According to ML-r2SCAN+rVV10 with HSE06 band edges, As on P's site in CuP10 (space group P-1) (remark: further charges may be stable) has an acceptor level (0/-) above E$_{v}$ of 1.61 eV. At the ML-r2SCAN level, an amorphous SiO$_{2}$/HfO$_{2}$ gate stack with 75% B–25% Mo oxide dipole layer (remark: a learned potential made the glass; this method failed a lab check; the HfO2 is largely crystalline) shows a V$_{t}$ shift of -0.197 V. According to ML-r2SCAN, the NiGe/6H-SiC(000-1) contact has an interfacial energy per unit area (γ$_{int}$) of 1.72 J/m^2. At the ML-r2SCAN level, non-crystalline Ge$_{0.12}$Se$_{0.05}$S$_{0.83}$ (remark: a learned potential made the glass) shows a low-frequency dielectric constant of 5.08.